Surrogate-model predictions

Fm-3m DyH2(111) on I4/mcm Ni2B(211); surrogate r2SCAN+rVV10; work of separation: 2.8 J/m²
P-3m1 Ni2In3 (10-10) grown on Pmmn Cu3Al (001); surrogate r2SCAN+rVV10; work of separation: 3.3 J/m²